{"formula": "BaSr2Co7C2", "sg": "R-3m", "xc": "ML-r²SCAN", "shear modulus [GPa]": 42}
{"formula": "MnSc3O4", "sg": "P-4m2", "xc": "ML-r²SCAN", "shear modulus [GPa]": 79}
{"formula": "CaBa6ThC10", "sg": "I41md", "xc": "ML-GGA-PBEsol", "shear modulus [GPa]": 21}
{"formula": "TmCuO2", "sg": "P6_3/mmc", "xc": "ML-r²SCAN", "shear modulus [GPa]": 40}
{"formula": "AlY3P2", "sg": "P6/mmm", "xc": "ML-r²SCAN", "shear modulus [GPa]": 49}
{"formula": "ZnCrO3", "sg": "P-1", "xc": "ML-r²SCAN", "shear modulus [GPa]": 69}
{"formula": "KTaIn2Te5", "sg": "R-3m", "xc": "ML-r2SCAN+rVV10", "shear modulus [GPa]": 13}
{"formula": "V2Mo8Al", "sg": "C2/m", "xc": "ML-r²SCAN", "shear modulus [GPa]": 100}
{"formula": "Rh12Pt2As7", "sg": "R-3", "xc": "ML-r²SCAN", "shear modulus [GPa]": 59}
{"formula": "Ti6Ru5OsP6", "sg": "Amm2", "xc": "ML-r2SCAN+rVV10", "shear modulus [GPa]": 110}
{"formula": "SnPb3WO11", "sg": "Fmmm", "xc": "ML-r²SCAN", "shear modulus [GPa]": 66}
{"formula": "YbMoO4Br", "sg": "P-1", "xc": "ML-r²SCAN", "shear modulus [GPa]": 24}
{"formula": "BaBeSi2As4O16", "sg": "P-1", "xc": "ML-r²SCAN", "shear modulus [GPa]": 48}
{"formula": "Mn2MoGe", "sg": "Fm-3m", "xc": "ML-GGA-PBEsol", "shear modulus [GPa]": 116}
{"formula": "Li12FeO7", "sg": "P-1", "xc": "ML-r2SCAN+U", "shear modulus [GPa]": 57}
{"formula": "Sr5Cu6O8", "sg": "Im-3m", "xc": "ML-r²SCAN", "shear modulus [GPa]": 38}
{"formula": "Ce3UO8", "sg": "R-3m", "xc": "ML-r2SCAN+U", "shear modulus [GPa]": 78}
{"formula": "NbV2Ru3", "sg": "P4/mmm", "xc": "ML-r²SCAN", "shear modulus [GPa]": 96}
{"formula": "SrLa3GePt2Rh15", "sg": "Cm", "xc": "ML-r²SCAN", "shear modulus [GPa]": 65}
{"formula": "Mg2Zr4Nb3Te2As6", "sg": "I4mm", "xc": "ML-r2SCAN+rVV10", "shear modulus [GPa]": 56}
{"formula": "Cr5As4", "sg": "I4/m", "xc": "ML-r²SCAN", "shear modulus [GPa]": 48}
{"formula": "Si31NbF48", "sg": "R3", "xc": "ML-r²SCAN", "shear modulus [GPa]": 7}
{"formula": "Ag3GaAl3", "sg": "P6_3/m", "xc": "ML-r²SCAN", "shear modulus [GPa]": 28}
{"formula": "Mo5S16", "sg": "P1", "xc": "ML-r2SCAN+rVV10", "shear modulus [GPa]": 18}